Crystal & Symmetry & Functional & Remark & Result \\
\hline
LaCuO$_2$(01$\bar{1}$2) covered by Si$_2$CN$_4$(100) & - & ML-r²SCAN+rVV10 & - & interface dipole 1.8 eV \\
Nb(110)/ZrO2-terminated BaZrO$_3$(001) (cubic perovskite structure) & - & ML-r²SCAN+rVV10 & - & spacing 1.9 Å \\
Nd$_8$NiAl$_7$O$_{24}$ & P$\bar{1}$ & ML-r²SCAN+U & 4f moments left out & lead of parallel spins over the best other order -1 meV per magnetic atom \\
BaNi$_2$V$_2$O$_8$ & P2$_1$/c & ML-DFT-r2SCAN & - & r2SCAN gap without the coupling 2.7 eV \\
RbSnI$_3$ & Pnma & ML-r²SCAN and r²SCAN+rVV10 & - & highest polar longitudinal frequency 141 cm-1 \\
LiCoS$_2$ & P$\bar{3}$m1 & ML-DFT-r2SCAN & - & strongest infrared line 342 cm-1 \\
Sc$_2$VTe & P4/mmm & ML-DFT-r2SCAN & - & resistivity times mean free path along best axis 24 ×10⁻¹⁶ Ω m² \\
MnMg3Ge2 & Pnma & ML-DFT-r2SCAN & - & magnetisation 0.00 T \\
Ba$_4$SrAl$_6$ & P$\bar{6}$m2 & ML-DFT-r2SCAN & - & absorption of a small sphere in water (400 to 700 nm) 18 μm²/μm³ \\
KCu2Sn & Imm2 & ML-DFT-r2SCAN & - & cohesive energy 3.0 eV/atom \\
Ag2HgGeS4 & I-42m & ML-DFT-r2SCAN & - & predicted band gap with spin-orbit coupling 0.5 eV \\
K$_2$In$_2$O(OH)$_6$ & Pbam & ML-r²SCAN + SOC & - & valence spin splitting 0.0 meV \\
K$_2$Ca$_3$Cr$_3$Se$_6$ & Pmm2 & ML-DFT-r2SCAN & - & highest phonon frequency 282 cm-1 \\
Sr$_2$GdCa$_2$GaO$_7$ & Ima2 & ML-r²SCAN and HSE06 & - & largest shear thickness coupling k2 3 % \\
In$_5$Ge & Cmmm & ML-DFT-r2SCAN & - & elastic constant (C66) 4 GPa \\
La6V4Co7Ni7 & Cmc21 & ML-DFT-r2SCAN & - & permittivity at 633 nm (ε1) 0 \\